formula & theory & remark & conduction band offset (Sr0.8Hf0.2O1.2 relative to MoSe2) [eV] \\
\hline
a-Sr0.8Hf0.2O1.2/MoSe2 monolayer gate stack & ML-r2SCAN with hybrid band edges & a learned potential made the glass; this method failed a lab check & 2.99 \\